Estimates, from a fitted model

Columns: ML-estimated energy gap [electron volts]; ML-estimated thermal conductivity [W/(cm K)]; ML-estimated point of fusion [kelvins]; ML-estimated shear modulus [GPa]; ML-estimated high-frequency dielectric constant
Ga6NiTe10 | 0.84 0.016 1014 17.5 10.1
NH4Mg0.1Cu0.9Cl3 | 3.09 0.011 455 9.4 2.99
In0.9Sc0.1GaCuS3.5 | 2.05 0.021 1281 25.4 6.2
Cs3La3In10Ag2Se22 | 1.66 0.0045 1235 16.1 6.5
BaIn2Se6Si | 2.36 0.0054 1242 17.2 6.2
SrScAgS3 | 2.31 0.013 1509 33.6 6.5
Ho(CuS)3 | 1.65 0.012 1416 34.9 8.2
Cs2SnS4 | 2.64 0.0070 877 7.7 4.06
Sn5Si3 | 0.60 0.17 784 33.2 17.2
Cu0.665Co0.635Sn0.36O0.06S1.94 | 0.80 0.022 1109 32.3 11.6
Sc4BrCl3O4 | 5.21 0.054 1644 26.3 3.55
Pb0.91Sr0.09Se | 0.39 0.011 1322 26.2 20.5
GeS0.3Se0.7 | 1.30 0.014 863 20.8 12.9
Sc6Zn4Te12S | 0.76 0.013 1422 22.1 9.1
Na0.6Rb0.4I | 5.43 0.009 828 6.7 2.87
K6Ta1.3Nb2.7S25 | 1.96 0.010 884 11.0 4.96
Ga0.62In0.38Se [P-6m2] | 1.70 0.050 1056 16.8 7.7
Cs5Sb2 [Ibam] | 1.05 0.0047 859 5.4 6.9
LaBa0.05Eu0.95I4 | 2.34 0.0067 1051 10.1 4.60
Ca7GeIO5 | 2.93 0.022 2072 43.7 4.64
KCd(AlO2)3 | 4.76 0.031 1774 46.5 2.81
Cs2AgBi0.76Sb0.24Br6 | 2.14 0.0034 816 8.9 4.85
Ni0.7Mn0.3P2H2O7 | 4.09 0.029 946 35.5 2.62
KRb(FSe4)2 | 2.07 0.0075 619 8.2 5.1
NiSn(AsO4)2 | 3.26 0.054 1376 53 3.40
SnSiTe3 | 0.73 0.013 840 11.7 12.8
Cs2Hg3I7.7Br0.3 | 2.44 0.0023 573 5.5 4.31
Sr2AsSbSe5 | 1.31 0.0057 1027 17.9 9.3
InN0.05As0.95 | 0.35 0.10 1119 29.0 12.0
KAg2BiS3 | 1.55 0.0036 938 13.0 7.5
EuAg2SiS4 | 2.27 0.0067 1258 19.2 5.9